ML-r2SCAN+rVV10 gives glassy InZnSiOx (In:Zn:Si = 42:38:20) (remark: a learned potential made the glass) a gravimetric density of 5.52 g cm⁻³.

ML-r2SCAN with HSE06's shift predicts that glassy NbAlOx (Nb:Al = 71:29) (remark: a learned potential made the glass; this method failed a lab check) has a predicted Tauc optical gap of 4.28 eV.

ML-r²SCAN predicts that glassy SiLaAlOx (Si:La:Al = 68:19:13) (remark: a learned potential made the glass) has a DC dielectric constant of 7.5.

ML-r2SCAN+rVV10 with HSE06 band edges predicts that chromium (110)/ilmenite-structured magnesium titanate (0001) has a Schottky barrier to the conduction band of 0.70 eV.

ML-r2SCAN+rVV10 with HSE06 band edges predicts that the Ti₂AlN (0001)/LuNiSb (110) interface (remark: this method failed a lab check) has a Schottky barrier to the conduction band of 0.16 eV.

ML-r2SCAN+rVV10 predicts that bilayer Mn2SbTe2 (remark: this method failed a lab check) has a work of adhesion of 0.441 J/m2.

ML-r²SCAN predicts that Rb₃PO₄ in Pnma, #62 has an ion-clamped dielectric constant of 2.44.

ML-r2SCAN+rVV10 with HSE06 band edges gives the bismuth (0001)–1L-PdS₂ interface (remark: this method failed a lab check) a Schottky barrier to the conduction band of 0.43 eV.